Estimates for ideal, clean interfaces

[surrogate r2SCAN+rVV10] Os(0001) on VN(110) (rock salt structure) (remark: this method has passed no lab check, and failed one on pairs that react): separation work = 3.94 J/m²
[surrogate r2SCAN+rVV10] HfTe2(0001) deposited on CaMg2N2(0001) (remark: this method failed a lab check: work of separation): ideal work of separation (W_sep) = 0.57 J/m²
[surrogate r2SCAN+rVV10] Ag3PO4(100) deposited on SrHBr(001): ideal work of separation (W_sep) = 0.77 J/m²
[surrogate r2SCAN+rVV10] Pnnm Pd2B(101) on P63/mmc V2GaC(0001): ideal work of separation (W_sep) = 4.74 J/m²
[surrogate r2SCAN+rVV10] Pt2B(0001) deposited on V3Sb(110): ideal work of separation (W_sep) = 5.11 J/m²
[surrogate r2SCAN+rVV10] IrGe(001) deposited on PbSe(100) (remark: this method failed a lab check: work of separation): ideal work of separation (W_sep) = 1 J/m²
[surrogate r2SCAN+rVV10] NbTe4(110) deposited on Rh(111): ideal work of separation (W_sep) = 1.74 J/m²
[surrogate r2SCAN+rVV10] Pm-3n Nb3Sn(100) on P63/mmc Mg(0001): ideal work of separation (W_sep) = 2.06 J/m²